# Approximate values from a learned model for real and hypothetical materials (not calculations)

Crystal; Symmetry; System; Functional; Remark; Result
Zn₂TeSe; No. 115; N_Se; ML-r2SCAN+rVV10 with HSE06 band edges; further charges may be stable; (0/−1) thermodynamic transition level above the valence band edge 0.0 eV
Rb5AuI4; I4/m; -; ML-r2SCAN+rVV10; -; hole effective mass mh* 4 m₀
Cu(111)–CuAl2-structured Ni₂B(101) interface; -; -; ML-r2SCAN+rVV10; this method failed a lab check; interface separation energy 3.7 J/m2
CrPt; Pmma; (011) surface; ML-r2SCAN meta-GGA; -; surface energy 2.1 J/m2
W₉Tc₂Dy₆Cs₂O₄₄; No. 15; -; ML-r2SCAN, quasi-harmonic to first order; -; mean linear thermal expansion coefficient at 300 K from r2SCAN 10 ×10⁻⁶ K⁻¹
rhombohedral HgIn(01-12)/B1 LiF(100) stack; -; -; ML-r2SCAN+rVV10 with HSE06 band edges; this method failed a lab check; Ec − EF at the interface 5.4 eV
Te₀.₅₃Y₀.₃₈Ge₀.₀₅La₀.₀₄O₁.₇₉ glass; -; -; ML-r2SCAN+rVV10; a learned potential made the glass; density (d) 5.4 g/cc
TiO₂; No. 12; Cl_O; ML-HSE06 hybrid DFT; further charges may be stable; (+1/0) thermodynamic transition level above the valence band edge 3.9 eV
AgNb0.75Sb0.25O3/KTa0.5Nb0.5O3 on SrTiO3(001); -; -; an ML model of a dielectric-dependent hybrid + SOC; this method failed a lab check; VBO (first layer relative to the second layer) 0.7 eV
tetragonal SrGa₄(112)/trigonal InSiTe₃(0001) stack; -; -; ML-r2SCAN+rVV10 with HSE06 band edges; this method failed a lab check; Ec − EF at the interface 0.0 eV
CdMnMgTe₂Se; No. 2; Mg_Mn; ML-r2SCAN+rVV10 with HSE06 band edges; further charges may be stable; (0/−1) thermodynamic transition level above the valence band edge 2.5 eV
Al₀.₃₂Si₀.₂₈Ta₀.₂₈Zr₀.₁₂O₁.₉₈ glass; -; -; ML-r2SCAN+rVV10; a learned potential made the glass; density (d) 4.6 g/cc
Al₃Na₃Se₂O₁₂; No. 230; -; ML-r2SCAN meta-GGA; -; B0 137 GPa
Li₃Si; No. 225; -; ML-DFT (PBEsol); -; E_form -0.2 eV per atom
ZnSe/AlGaAs (Al fraction 0.625) interface grown on Ge(110); -; -; ML-HSE06 + SOC; this method failed a lab check; CBO (second layer relative to the first layer) 0.3 eV
Mg₂BaAs₂(0001) surface; No. 164; from the bulk band edges; ML-HSE06 hybrid DFT; -; ionisation energy 4.1 eV